formula & symmetry & theory & result \\
\hline
CuAsSe & Pmn2$_1$, no. 31 & ML-r²SCAN+rVV10 & volume-normalized absorption cross section of a small nanosphere in water (400–700 nm) 14.6 μm²/μm³ \\
CoCu$_4$F$_{12}$ & Im$\bar{3}$, no. 204 & ML-r2SCAN meta-GGA & reflectance (λ = 650 nm) 15.2 % \\
YbAs$_4$Cd & F$\bar{4}$3m, no. 216 & ML-r2SCAN meta-GGA & elastic stiffness constant C$_{12}$ 43 GPa \\
CaY$_2$Mg$_3$Ir$_2$Pd & Amm2, no. 38 & ML-r2SCAN meta-GGA & interband ε$_2$ at 0.5 eV 71 \\